Estimated by a model fitted to DFT

Formula & Space group & System & Method & Remark & Result \\
\hline
4H-SiC & - & one S atom in place of a host Si atom and the O interstitial on neighbouring sites & surrogate HSE06 & - & binding energy (positive if they attract) (Fermi level at mid-gap) 1.32 eV \\
α-Al2O3 & - & substitutional P on the O site directly beside the Be_Al substitutional defect & ML-estimated HSE06 & shallow levels aren't counted & E(+4/+2) − E_VBM 1.79 eV \\
wurtzite GaN & P63mc & nearest-neighbour configuration of substitutional Cl on the N site and S substituting for N & surrogate HSE06 & shallow levels aren't counted & ε(+3/+1) − E_V 2.62 eV \\
HfO2 & Pca21 & first-neighbour pair formed by an interstitial O atom and P on the O sublattice & estimated HSE06 & - & binding energy at E_F = the host's own trapped hole's level 0.39 eV \\
zinc-blende GaAs & F-43m & complex of Si occupying one As site and the Fe-on-Ga substitution at nearest-neighbour separation & ML-estimated HSE06 & shallow levels aren't counted & distance of the -1/-2 level below the conduction band 0.28 eV \\
silicon & - & substitutional Sc on the Si sublattice next to a N atom at an interstitial site & surrogate HSE06 & shallow levels aren't counted & +1/0 level, VBM-referenced 0.14 eV \\
baddeleyite (ZrO2) & - & Li_Zr substitution paired with a Nb atom occupying a Zr site & ML-predicted HSE06 & shallow levels aren't counted & transition level for +2/+1 relative to the VBM 0.58 eV \\